Machine-learning estimates, not calculations

[estimated r²SCAN+rVV10] RbAlF4(001) (P4/mbm)/BN(100) (F-43m): work of separation = 0.4 J/m²
[estimated r²SCAN+rVV10] Y(0001) on Pd2Si(10−11) (Fe2P structure) (remark: this method has passed no lab check, and failed one on pairs that react): work of separation = 3.31 J/m²
[estimated r²SCAN+rVV10] V(110) (Im-3m)/SrZrN2(10-14) (R-3m) (remark: this method failed a lab check: work of separation): work of separation = 2.2 J/m²
[estimated r²SCAN+rVV10] LaRh2(110) (Fd-3m)/HfMo2(110) (Fd-3m): work of separation = 5.13 J/m²
[estimated r²SCAN+rVV10] CaZrO3(100) (Pnma)/Cs2PtC2(10-10) (P-3m1): work of separation = 0.36 J/m²
[estimated r²SCAN+rVV10] Sr(10-11) (P6_3/mmc)/LaSF(001) (P4/nmm) (remark: this method failed a lab check: work of separation): work of separation = 0.93 J/m²
[estimated r²SCAN+rVV10] I4/mcm W2B(101) on F-43m GaAs(100) (remark: this method failed a lab check: work of separation): work of separation = 2.66 J/m²
[estimated r²SCAN+rVV10] Fd-3m MgCu2(100) on I4/mmm Pt2Si(101): work of separation = 2.84 J/m²
[estimated r²SCAN+rVV10] YSe(100) (Fm-3m)/ScSe(100) (Fm-3m): work of separation = 0.46 J/m²
[estimated r²SCAN+rVV10] Zr2Se(010) (Pnnm)/K3Sb(10-10) (P6_3/mmc) (remark: this method failed a lab check: work of separation): work of separation = 0.71 J/m²
[estimated r²SCAN+rVV10] MgSb2O6(100) (P4_2/mnm)/BeAl2O4(010) (Pnma): work of separation = 1.38 J/m²
[estimated r²SCAN+rVV10] Pm-3m HfRu(110) on Im-3m Fe(110): work of separation = 4.38 J/m²